Estimates for ideal, clean interfaces

Crystal	Method	Remark	W_sep [J m⁻²]
TiSi2(001) (Fddd) on top of GaSe(0001) (P63/mmc)	ML-r²SCAN+rVV10	this method failed a lab check: work of separation	0.45
P63mc PbI2(0001) [4H polytype] on P-3m1 CaMg2N2(0001)	ML-r²SCAN+rVV10	-	0.26
hexagonal Ru(10-10) on top of rhombohedral Al2O3(11-23)	ML-r²SCAN+rVV10	this method failed a lab check: work of separation	1.83
α-V2C(111) on top of cubic MgPd(100)	ML-r²SCAN+rVV10	-	3.63
CuPd(110) on ScN(001) (rock salt structure)	ML-r²SCAN+rVV10	this method failed its lab check	1.78
cubic CsAu(110) on top of monoclinic BaBiO3(111)	ML-r²SCAN+rVV10	-	0.71
tetragonal SrGa4(101) on top of trigonal SnS2(0001)	ML-r²SCAN+rVV10	this method failed a lab check: work of separation	0.98
D03 Fe3Al(110) on top of cubic RbF(100)	ML-r²SCAN+rVV10	this method failed a lab check: work of separation	0.53
tetragonal MnO2(100) on top of rhombohedral LiTaO3(11-20)	ML-r²SCAN+rVV10	-	2.9
orthorhombic YSi(010) on top of hexagonal PtSb(10-10)	ML-r²SCAN+rVV10	-	2.08
Cmcm ZrGe2(010) on P-3m1 Ni2In3(0001)	ML-r²SCAN+rVV10	-	2.21
cubic CdSe(110) on top of orthorhombic LaCrO3(001)	ML-r²SCAN+rVV10	-	0.86